Q: What does ML-HSE06 + SOC give for the AlxGa1−xAs (x = 0.5625)/InP interface, strained to AlAs0.875P0.125 (001) (remark: this method failed a lab check)?
A: The conduction-band offset (InP minus Al0.5625Ga0.4375As) is -0.51 eV.

Q: What does ML-r2SCAN with HSE06 band edges give for the GaN(0001)/OsO2 interface (remark: this method failed a lab check)?
A: The Schottky barrier height for electrons is 1.11 eV.

Task: estimate the ML-r2SCAN+rVV10 with HSE06 band edges result for antimony-site nitrogen in GaAl4Sb5 (Imm2) (in the growth that favours it most) (remark: further charges may be stable).
Answer: energy of defect formation with the Fermi level at the gap centre 2.64 eV

Q: What does ML-r2SCAN with HSE06 band edges give for a zinc-on-sulfur antisite defect in Mg5ZnS6 (C2/m) (in the growth that favours it most) (remark: further charges may be stable)?
A: The energy of defect formation with the Fermi level at the gap centre is 2.45 eV.

Task: estimate the ML-r2SCAN+rVV10 result for glassy As-In-S (32 at.% In and 20 at.% S, balance As) (remark: a learned potential made the glass).
Answer: Young's modulus of elasticity 43.3 GPa

Q: What does ML-r2SCAN+rVV10 give for ZnIn2Sb2Te (P3m1) (remark: without LO-TO splitting)?
A: The top zone-centre optical mode is 195 cm⁻¹.

Q: What does ML-r²SCAN give for the (10-10) face of Al3MoO6 (R-3) (from the bulk band edges)?
A: The ionisation energy is 5.67 eV.

Q: What does ML-HSE06 + SOC give for the Al0.375Ga0.625As0.375P0.625/GaAs1−xPx (x = 0.9375) interface, strained to GaAs (110) (remark: this method failed a lab check)?
A: The valence-band offset (Al0.375Ga0.625As0.375P0.625 minus GaAs0.0625P0.9375) is -0.11 eV.

Task: estimate the ML-HSE06, on the structure from r2SCAN result for OsSi (P213).
Answer: ion-clamped dielectric constant from the HSE06 hybrid functional 17.7

Task: estimate the ML-r2SCAN+rVV10 result for the (110) face of Sn4Se4S (I4/m).
Answer: surface energy per unit area 0.26 J m⁻²

Q: What does ML-r²SCAN give for the (221) face of Ba8SnAg2 (C2/m)?
A: The surface energy per unit area is 0.36 J m⁻².

Q: What does ML-r2SCAN+rVV10 with HSE06 band edges give for Ru(10-11) on top of NaScO2(0001) (remark: this method failed a lab check)?
A: The Schottky barrier height for electrons is 4.76 eV.